Estimated by a model fitted to DFT

According to ML-predicted HSE06, one Lu atom in place of a host Hf atom next to Y occupying one Hf site in HfO2 (space group Pca21) has a binding energy with the Fermi level at the conduction band's bottom of -0.16 eV.